Values estimated by a neural network for possibly hypothetical materials:

Calculations on NaGaI2 in C2/m with ML-r2SCAN with spin–orbit coupling yield a conduction spin splitting coefficient α of 0.000 eV Å.
Calculations on BaSr5O6 (barium strontium oxide) in F-43m with ML-r2SCAN with spin–orbit coupling yield a conduction spin splitting coefficient α of 0.015 eV Å.
Calculations on HgCs2Br2F2 in P21 with ML-r2SCAN with spin–orbit coupling yield a conduction spin splitting coefficient α of 0.092 eV Å.
With ML-r2SCAN with spin–orbit coupling, we obtain for AgSr2NaSe2F2 in C2/c a conduction spin splitting coefficient α of 0.000 eV Å.
Calculations on Fr4H2FCl in P2/m with ML-r2SCAN with spin–orbit coupling yield a conduction spin splitting coefficient α of 0.000 eV Å.
With ML-r2SCAN with spin–orbit coupling, we obtain for K3B12TeH12I3 in P21/c a conduction spin splitting coefficient α of 0.000 eV Å.
With ML-r2SCAN with spin–orbit coupling, we obtain for C14H21SO4 in P-1 a conduction spin splitting coefficient α of 0.000 eV Å.
With ML-r2SCAN with spin–orbit coupling, we obtain for RbPN2 in I-42d a conduction spin splitting coefficient α of 0.071 eV Å.
With ML-r2SCAN with spin–orbit coupling, we obtain for SrNaScS3 in P21/m a conduction spin splitting coefficient α of 0.000 eV Å.
With ML-r2SCAN with spin–orbit coupling, we obtain for Cs2ThSnTe4 in P2/m a conduction spin splitting coefficient α of 0.000 eV Å.
With ML-r2SCAN with spin–orbit coupling, we obtain for BiBrCl4 in I4/mcm a conduction spin splitting coefficient α of 0.000 eV Å.
Calculations on KRbCl2O6 in Pm with ML-r2SCAN with spin–orbit coupling yield a conduction spin splitting coefficient α of 0.085 eV Å.
Calculations on Ba2ScO3Cl in P4/nmm with ML-r2SCAN with spin–orbit coupling yield a conduction spin splitting coefficient α of 0.000 eV Å.
Calculations on BaS4Te2 in Pnma with ML-r2SCAN with spin–orbit coupling yield a conduction spin splitting coefficient α of 0.000 eV Å.
Calculations on Ba2SiO2Te2 in P21/m with ML-r2SCAN with spin–orbit coupling yield a conduction spin splitting coefficient α of 0.000 eV Å.
Calculations on Cs2Hg3Sn2S8 (cesium mercury tin sulfide) in P-1 with ML-r2SCAN with spin–orbit coupling yield a conduction spin splitting coefficient α of 0.000 eV Å.
Calculations on FrSnAs (francium tin arsenide) in R3m with ML-r2SCAN with spin–orbit coupling yield a conduction spin splitting coefficient α of 0.954 eV Å.
Calculations on NpTa2O7F in Cmmm with ML-r2SCAN with spin–orbit coupling yield a conduction spin splitting coefficient α of 0.000 eV Å.
Calculations on C12H28N12O2 in P-1 with ML-r2SCAN with spin–orbit coupling yield a conduction spin splitting coefficient α of 0.000 eV Å.
Calculations on GaCa4ON3 in Pbca with ML-r2SCAN with spin–orbit coupling yield a conduction spin splitting coefficient α of 0.000 eV Å.
Calculations on Ca2GaNbO6 (calcium gallium niobium oxide) in C2/m with ML-r2SCAN with spin–orbit coupling yield a conduction spin splitting coefficient α of 0.000 eV Å.
Calculations on NaSbO3 in Pn-3 with ML-r2SCAN with spin–orbit coupling yield a conduction spin splitting coefficient α of 0.000 eV Å.
With ML-r2SCAN with spin–orbit coupling, we obtain for Ra2CaF6 in Immm a conduction spin splitting coefficient α of 0.000 eV Å.
Calculations on NaRb3Zn2F8 in P-3m1 with ML-r2SCAN with spin–orbit coupling yield a conduction spin splitting coefficient α of 0.000 eV Å.
Calculations on YGdLi2Rb2Cl10 in Pm with ML-r2SCAN with spin–orbit coupling yield a conduction spin splitting coefficient α of 0.092 eV Å.
With ML-r2SCAN with spin–orbit coupling, we obtain for Ba2SnO4 in P4/mmm a conduction spin splitting coefficient α of 0.000 eV Å.
Calculations on Ca3As2 (calcium arsenide) in Pbcn with ML-r2SCAN with spin–orbit coupling yield a conduction spin splitting coefficient α of 0.000 eV Å.
With ML-r2SCAN with spin–orbit coupling, we obtain for GeGa12O19 in P63/mmc a conduction spin splitting coefficient α of 0.000 eV Å.
With ML-r2SCAN with spin–orbit coupling, we obtain for Ge15H13ClN4O2 in P-1 a conduction spin splitting coefficient α of 0.000 eV Å.
Calculations on HgBeSi2Sb4 in I-4 with ML-r2SCAN with spin–orbit coupling yield a conduction spin splitting coefficient α of 0.313 eV Å.
Calculations on C28H26N4PdS4 in P-1 with ML-r2SCAN with spin–orbit coupling yield a conduction spin splitting coefficient α of 0.000 eV Å.
Calculations on Mg4Sr2Si3N8 in P-3m1 with ML-r2SCAN with spin–orbit coupling yield a conduction spin splitting coefficient α of 0.000 eV Å.